Q: What does an ML model of a dielectric-dependent hybrid + spin-orbit coupling give for the Sr₀.₅Ca₀.₅TiO₃/potassium tantalate heterojunction, pseudomorphic on La₀.₅Bi₀.₅ScO₃(001) (remark: this method failed a lab check)?
A: The Ev(Sr₀.₅Ca₀.₅TiO₃) - Ev(KTaO₃) is 0.32 eV.

Q: What does an ML model of a dielectric-dependent hybrid + spin-orbit coupling give for the β-Al₀.₂₅In₀.₂₅Ga₁.₅O₃/β-Al₁.₅In₀.₅O₃ heterojunction, pseudomorphic on β-Ga₂O₃(001) (remark: this method failed a lab check)?
A: The Ev(β-Al₀.₂₅In₀.₂₅Ga₁.₅O₃) - Ev(β-Al₁.₅In₀.₅O₃) is 0.29 eV.

Q: What does an ML model of a dielectric-dependent hybrid + spin-orbit coupling give for the Sr₀.₅Ca₀.₅SnO₃/BaSn₀.₅Ti₀.₅O₃ heterojunction, pseudomorphic on PbSnO₃(001) (remark: this method failed a lab check)?
A: The Ev(Sr₀.₅Ca₀.₅SnO₃) - Ev(BaSn₀.₅Ti₀.₅O₃) is -0.45 eV.

Task: estimate the ML model of a dielectric-dependent hybrid + spin-orbit coupling result for the lanthanum gallate/LaAl₀.₇₅Lu₀.₂₅O₃ heterojunction, pseudomorphic on BaTiO₃(001) (remark: this method failed a lab check).
Answer: Ev(LaGaO₃) - Ev(LaAl₀.₇₅Lu₀.₂₅O₃) -0.24 eV

Task: estimate the ML model of a dielectric-dependent hybrid + spin-orbit coupling result for the AgTa₀.₇₅Nb₀.₂₅O₃/potassium metaantimonate heterojunction, pseudomorphic on PbHf₀.₅Ge₀.₅O₃(001) (remark: this method failed a lab check).
Answer: Ev(AgTa₀.₇₅Nb₀.₂₅O₃) - Ev(KSbO₃) 0.87 eV

Q: What does an ML model of a dielectric-dependent hybrid + spin-orbit coupling give for the β-Al₀.₅In₀.₂₅Ga₁.₂₅O₃/β-AlGaO₃ heterojunction, pseudomorphic on β-Ga₂O₃(2̄01) (remark: this method failed a lab check)?
A: The Ev(β-Al₀.₅In₀.₂₅Ga₁.₂₅O₃) - Ev(β-AlGaO₃) is 0.33 eV.

Q: What does an ML model of a dielectric-dependent hybrid + spin-orbit coupling give for the strontium zirconate/Ba₀.₅Pb₀.₅TiO₃ heterojunction, pseudomorphic on K₀.₅Ag₀.₅TaO₃(001) (remark: this method failed a lab check)?
A: The Ev(SrZrO₃) - Ev(Ba₀.₅Pb₀.₅TiO₃) is -1.39 eV.

Task: estimate the ML model of a dielectric-dependent hybrid + spin-orbit coupling result for the SrSn₀.₂₅Ti₀.₇₅O₃/BiGaO₃ heterojunction, pseudomorphic on SrTiO₃(001) (remark: this method failed a lab check).
Answer: Ev(SrSn₀.₂₅Ti₀.₇₅O₃) - Ev(BiGaO₃) -1.01 eV

Task: estimate the ML model of a dielectric-dependent hybrid + spin-orbit coupling result for the β-Ga₂O₃/β-Al₁.₅Ga₀.₅O₃ heterojunction, pseudomorphic on β-Al₀.₂₅Ga₁.₇₅O₃(001) (remark: this method failed a lab check).
Answer: Ev(β-Ga₂O₃) - Ev(β-Al₁.₅Ga₀.₅O₃) 0.28 eV

Task: estimate the ML model of a dielectric-dependent hybrid + spin-orbit coupling result for the β-Al₀.₅Ga₁.₅O₃/β-AlIn₀.₅Ga₀.₅O₃ heterojunction, pseudomorphic on β-AlGaO₃(010) (remark: this method failed a lab check).
Answer: Ev(β-Al₀.₅Ga₁.₅O₃) - Ev(β-AlIn₀.₅Ga₀.₅O₃) 0.05 eV

Task: estimate the ML model of a dielectric-dependent hybrid + spin-orbit coupling result for the β-In₀.₂₅Ga₁.₇₅O₃/β-Al₀.₂₅In₀.₅Ga₁.₂₅O₃ heterojunction, pseudomorphic on β-Al₀.₅In₀.₅GaO₃(2̄01) (remark: this method failed a lab check).
Answer: Ev(β-In₀.₂₅Ga₁.₇₅O₃) - Ev(β-Al₀.₂₅In₀.₅Ga₁.₂₅O₃) -0.18 eV

Task: estimate the ML model of a dielectric-dependent hybrid + spin-orbit coupling result for the lead metastannate/silver niobate heterojunction, pseudomorphic on K₀.₅Na₀.₅TaO₃(001) (remark: this method failed a lab check).
Answer: Ev(PbSnO₃) - Ev(AgNbO₃) -0.28 eV

Q: What does an ML model of a dielectric-dependent hybrid + spin-orbit coupling give for the strontium hafnate/barium titanate heterojunction, pseudomorphic on SrTiO₃(001) (remark: this method failed a lab check)?
A: The Ev(SrHfO₃) - Ev(BaTiO₃) is -0.79 eV.

Task: estimate the ML model of a dielectric-dependent hybrid + spin-orbit coupling result for β-Al1.5In0.5O3/β-AlGaO3 on β-Al0.25Ga1.75O3(001) (remark: this method failed a lab check).
Answer: Ev(β-Al₁.₅In₀.₅O₃) - Ev(β-AlGaO₃) -0.11 eV

Task: estimate the ML model of a dielectric-dependent hybrid + spin-orbit coupling result for the sodium niobate/lanthanum aluminate heterojunction, pseudomorphic on LaAl₀.₇₅Ga₀.₂₅O₃(001) (remark: this method failed a lab check).
Answer: Ev(NaNbO₃) - Ev(LaAlO₃) -0.08 eV

Q: What does an ML model of a dielectric-dependent hybrid + spin-orbit coupling give for the potassium niobate/KTa₀.₅Nb₀.₅O₃ heterojunction, pseudomorphic on PbHfO₃(001) (remark: this method failed a lab check)?
A: The Ev(KNbO₃) - Ev(KTa₀.₅Nb₀.₅O₃) is 0.16 eV.

Task: estimate the ML model of a dielectric-dependent hybrid + spin-orbit coupling result for the β-Al₀.₇₅In₀.₅Ga₀.₇₅O₃/β-Al₀.₂₅In₀.₂₅Ga₁.₅O₃ heterojunction, pseudomorphic on β-Al₁.₅In₀.₂₅Ga₀.₂₅O₃(2̄01) (remark: this method failed a lab check).
Answer: Ev(β-Al₀.₇₅In₀.₅Ga₀.₇₅O₃) - Ev(β-Al₀.₂₅In₀.₂₅Ga₁.₅O₃) 0.18 eV

Task: estimate the ML model of a dielectric-dependent hybrid + spin-orbit coupling result for the lead metagermanate/Ba₀.₅Pb₀.₅TiO₃ heterojunction, pseudomorphic on SrTiO₃(001) (remark: this method failed a lab check).
Answer: Ev(PbGeO₃) - Ev(Ba₀.₅Pb₀.₅TiO₃) -0.24 eV

Q: What does an ML model of a dielectric-dependent hybrid + spin-orbit coupling give for the β-Al₀.₇₅In₀.₂₅GaO₃/β-Al₁.₂₅In₀.₅Ga₀.₂₅O₃ heterojunction, pseudomorphic on β-Al₀.₅Ga₁.₅O₃(2̄01) (remark: this method failed a lab check)?
A: The Ev(β-Al₀.₇₅In₀.₂₅GaO₃) - Ev(β-Al₁.₂₅In₀.₅Ga₀.₂₅O₃) is -0.07 eV.

Q: What does an ML model of a dielectric-dependent hybrid + spin-orbit coupling give for the β-Al₀.₇₅Ga₁.₂₅O₃/β-Al₀.₅In₀.₅GaO₃ heterojunction, pseudomorphic on β-Al₀.₇₅In₀.₅Ga₀.₇₅O₃(001) (remark: this method failed a lab check)?
A: The Ev(β-Al₀.₇₅Ga₁.₂₅O₃) - Ev(β-Al₀.₅In₀.₅GaO₃) is -0.18 eV.

Task: estimate the ML model of a dielectric-dependent hybrid + spin-orbit coupling result for the BaHf₀.₇₅Ti₀.₂₅O₃/K₀.₅Ag₀.₅NbO₃ heterojunction, pseudomorphic on NdScO₃(001) (remark: this method failed a lab check).
Answer: Ev(BaHf₀.₇₅Ti₀.₂₅O₃) - Ev(K₀.₅Ag₀.₅NbO₃) -0.57 eV

Task: estimate the ML model of a dielectric-dependent hybrid + spin-orbit coupling result for Ba0.5Ca0.5Hf0.25Ti0.75O3/Ba0.5Ca0.5TiO3 on KTaO3(001) (remark: this method failed a lab check).
Answer: Ev(Ba₀.₅Ca₀.₅Hf₀.₂₅Ti₀.₇₅O₃) - Ev(Ba₀.₅Ca₀.₅TiO₃) -0.24 eV

Task: estimate the ML model of a dielectric-dependent hybrid + spin-orbit coupling result for the silver niobate/Sr₀.₅Ca₀.₅Zr₀.₂₅Sn₀.₇₅O₃ heterojunction, pseudomorphic on Ba₀.₅Pb₀.₅SnO₃(001) (remark: this method failed a lab check).
Answer: Ev(AgNbO₃) - Ev(Sr₀.₅Ca₀.₅Zr₀.₂₅Sn₀.₇₅O₃) 1.29 eV

Q: What does an ML model of a dielectric-dependent hybrid + spin-orbit coupling give for the β-Ga₂O₃/β-Al₁.₅Ga₀.₅O₃ heterojunction, pseudomorphic on β-Ga₂O₃(010) (remark: this method failed a lab check)?
A: The Ev(β-Ga₂O₃) - Ev(β-Al₁.₅Ga₀.₅O₃) is 0.13 eV.

Task: estimate the ML model of a dielectric-dependent hybrid + spin-orbit coupling result for the strontium stannate/BiAl₀.₂₅Sc₀.₇₅O₃ heterojunction, pseudomorphic on CaHf₀.₂₅Ti₀.₇₅O₃(001) (remark: this method failed a lab check).
Answer: Ev(SrSnO₃) - Ev(BiAl₀.₂₅Sc₀.₇₅O₃) -1.81 eV

Task: estimate the ML model of a dielectric-dependent hybrid + spin-orbit coupling result for the Ba₀.₅Sr₀.₅Zr₀.₂₅Hf₀.₇₅O₃/lead metastannate heterojunction, pseudomorphic on LSAT(001) (remark: this method failed a lab check).
Answer: Ev(Ba₀.₅Sr₀.₅Zr₀.₂₅Hf₀.₇₅O₃) - Ev(PbSnO₃) -0.85 eV

Q: What does an ML model of a dielectric-dependent hybrid + spin-orbit coupling give for the Sr₀.₅Pb₀.₅TiO₃/silver tantalate heterojunction, pseudomorphic on PrScO₃(001) (remark: this method failed a lab check)?
A: The Ev(Sr₀.₅Pb₀.₅TiO₃) - Ev(AgTaO₃) is 0.40 eV.

Q: What does an ML model of a dielectric-dependent hybrid + spin-orbit coupling give for the BiSc₀.₅Lu₀.₅O₃/strontium stannate heterojunction, pseudomorphic on SrTiO₃(001) (remark: this method failed a lab check)?
A: The Ev(BiSc₀.₅Lu₀.₅O₃) - Ev(SrSnO₃) is 1.79 eV.

Q: What does an ML model of a dielectric-dependent hybrid + spin-orbit coupling give for the SrZr₀.₇₅Sn₀.₂₅O₃/lead titanate heterojunction, pseudomorphic on NdScO₃(001) (remark: this method failed a lab check)?
A: The Ev(SrZr₀.₇₅Sn₀.₂₅O₃) - Ev(PbTiO₃) is -1.71 eV.

Q: What does an ML model of a dielectric-dependent hybrid + spin-orbit coupling give for Ba0.5Ca0.5ZrO3/La0.5Bi0.5In0.5Y0.5O3 on KTaO3(001) (remark: this method failed a lab check)?
A: The Ev(Ba₀.₅Ca₀.₅ZrO₃) - Ev(La₀.₅Bi₀.₅In₀.₅Y₀.₅O₃) is -1.34 eV.

Q: What does an ML model of a dielectric-dependent hybrid + spin-orbit coupling give for the yttrium indium oxide/Y₀.₅Bi₀.₅Ga₀.₇₅Lu₀.₂₅O₃ heterojunction, pseudomorphic on LaGa₀.₇₅Sc₀.₂₅O₃(001) (remark: this method failed a lab check)?
A: The Ev(YInO₃) - Ev(Y₀.₅Bi₀.₅Ga₀.₇₅Lu₀.₂₅O₃) is -0.73 eV.

Q: What does an ML model of a dielectric-dependent hybrid + spin-orbit coupling give for KTa0.25Nb0.75O3/SrTiO3 on KTa0.5Nb0.5O3(001) (remark: this method failed a lab check)?
A: The Ev(KTa₀.₂₅Nb₀.₇₅O₃) - Ev(SrTiO₃) is -0.24 eV.